Properties predicted by machine learning for materials that may not exist (not first-principles results)

Zn₄Cu₂Sr₉O₁₄ [No. 12], lithium-for-zinc substitution (LiZn), in the growth that favours it most by ML-r2SCAN with HSE06 band edges (remark: further charges may be stable) -> formation energy (EF = Eg/2) 0.3 eV
HoP₃H₃₇C₂₄O₁₁ [No. 1] by ML-r2SCAN+rVV10 -> hole mass 13 mₑ
Nd3V2Zn4Si6 [P42/mcm] by ML-r2SCAN -> shear modulus μ 66 GPa
Mn₃HF₅ [No. 65], (201) facet by ML-r2SCAN+U -> specific surface energy 0.5 J m-2